# Machine-learning estimates for real and hypothetical materials (not calculations)

With ML-r²SCAN, we obtain for a Ta2Ge2C(10-10) slab (P6_3/mmc) a γ_surf of 1.52 J/m^2.
Calculations on the AlN(11-20)/Ag3PO4(110) heterojunction with ML-r²SCAN+rVV10 with HSE06 band edges yield a ΔE_v (AlN relative to Ag3PO4) of 0.05 eV.
Calculations on Co3H16C16N3 (P2_1/c) with ML-r²SCAN+rVV10 yield a ΔH_f of 0.04 eV per atom.
Calculations on melt-quenched amorphous La2O3–P2O5 (64 mol% La2O3, 36 mol% P2O5) with ML-r²SCAN (remark: a learned potential made the glass) yield an ε(0) of 16.6.
Calculations on C16H12ClFN2 (P-1) with ML-r²SCAN+rVV10 yield a B_0 of 12.0 GPa.
With ML-r²SCAN+rVV10, we obtain for Ba2SnSb4S10 (P42/mbc) (remark: without LO-TO splitting) a highest-frequency Γ mode without LO–TO splitting of 373 cm^-1.
Calculations on Pb(111) bonded to fluorite-structured CaF2(111) with ML-r²SCAN+rVV10 with HSE06 band edges yield an n-type barrier height of 3.60 eV.
Calculations on LaAlGeO5 (C2/c) with ML-r²SCAN yield a ΔH_f of -2.95 eV per atom.